Surrogate-model predictions for known or invented materials:

HfScNi4Ga2 in P-6m2, No. 187
functional: ML-r²SCAN
ε2 at 0.5 eV excluding the intraband (Drude) term: 61

Sr4Hg3Sb in I4/mmm, No. 139
functional: ML-r²SCAN
ε2 at 0.5 eV excluding the intraband (Drude) term: 37.9